Li1 Mn15 O42 P2 Zr7 in Fdd2; ML-r²SCAN; K_0: 182 GPa
monolayer ZrS3 contacted by Bi(0001); ML-r²SCAN+rVV10 with HSE06 band edges (remark: this method failed a lab check); electron injection barrier: 0.1 eV